Source of all values: a machine-learned model estimating the named method's output, not calculations or measurements. Some random noise has been added.

In ML-predicted DFT-r2SCAN, the interfacial dopant segregation energy associated with the Sc3Si5/Ge(100) heterointerface hosting one C atom in an interstitial position (remark: an idealized interface) is -2.7 eV.
Property: segregation energy (dopant energy at the best interface site minus that inside the semiconductor); system: the O_i defect at the interface of Pb on Si(111) (remark: an idealized interface); ML-predicted DFT-r2SCAN value: -0.3 eV.
If you need the segregation energy (dopant energy at the best interface site minus that inside the semiconductor) for interstitial Zr where La meets Si(110) (remark: an idealized interface), ML-predicted DFT-r2SCAN gives about -2.24 eV.
Using ML-predicted DFT-r2SCAN, we find that the interfacial dopant segregation energy for substitutional Sn at the interface of Si(100) with an overlayer of BaGe (remark: an idealized interface) is -0.8 eV.
For a single Al interstitial at an interface site in the YGa2/Si(100) stack (remark: an idealized interface), the best-site segregation energy at the ML-predicted DFT-r2SCAN level of theory is about -2.5 eV.
The bulk-to-interface transfer energy (dopant energy at the best interface site minus that in the semiconductor) obtained with ML-predicted DFT-r2SCAN for an extra H atom between lattice sites at the Ge(100) face beneath a layer of Zr (hcp) (remark: an idealized interface) is -1.5 eV.
When Sn on a host lattice site placed at the NbGe2-on-SiGe(110) interface (remark: an idealized interface) is treated with ML-predicted DFT-r2SCAN, the interface segregation energy is about -0.7 eV.
In the ML-predicted DFT-r2SCAN description of P on the Si sublattice at the interface between ScZn12 and Si(111) (remark: an idealized interface), the best-site segregation energy is -0.4 eV.
Next is one Sb atom in place of a host Si atom sitting between the Sc5Si3 (Mn5Si3 type) film and the SiGe(100) surface (remark: an idealized interface), where ML-predicted DFT-r2SCAN puts the segregation energy (dopant energy at the best interface site minus that inside the semiconductor) at about -1.2 eV.
If ML-predicted DFT-r2SCAN is used for substitutional S at the Si(100) face beneath a layer of HfRu (remark: an idealized interface), the resulting interface segregation energy (referenced to the dopant inside the semiconductor, negative if the best interface site attracts it) is about -1.7 eV.
System: ZrSi on Ge(110) with interstitial Sc at the interface (remark: an idealized interface); functional: ML-predicted DFT-r2SCAN; segregation energy (minimum dopant energy over interface sites minus its energy within the semiconductor): -2.3 eV.
For reference, the ML-predicted DFT-r2SCAN interface segregation energy (referenced to the dopant inside the semiconductor, negative if the best interface site attracts it) for the C_i defect at the interface of Zr3Au on Si(110) (remark: an idealized interface) is -2.5 eV.
Result for the Bi-on-Si substitution at the interface that SiGe3(001) forms with a-Dy0.6Hf0.4O1.7 (remark: an idealized interface; a learned potential made the glass), ML-predicted DFT-r2SCAN level, segregation energy (energy change on moving the dopant from inside the semiconductor to its most stable interface site): -3.11 eV.
The value we adopt for the ML-predicted DFT-r2SCAN segregation energy (minimum dopant energy over interface sites minus its energy within the semiconductor) of Zr at an interstitial site where Cr3Si meets Si(100) (remark: an idealized interface) is -2.7 eV.
System: Ti3Sb (relaxed from COD 1531827) on Si(100) with the Ag interstitial at the interface (remark: an idealized interface); functional: ML-predicted DFT-r2SCAN; dopant segregation energy (best interface site relative to the semiconductor interior, negative if the interface is preferred): -1.5 eV.
Entry for an interstitial Ag atom at the interface of Si(100) with an overlayer of a-ScTaO4 (remark: an idealized interface; a learned potential made the glass): ML-predicted DFT-r2SCAN dopant segregation energy (best interface site relative to the semiconductor interior, negative if the interface is preferred) = -2.1 eV.
For a single vanadium interstitial in the interfacial region of Au (fcc)/Si(110) (remark: an idealized interface), the solute segregation energy (energy with the dopant at its preferred interface site less that with it in the semiconductor) at the ML-predicted DFT-r2SCAN level of theory is about -2.06 eV.
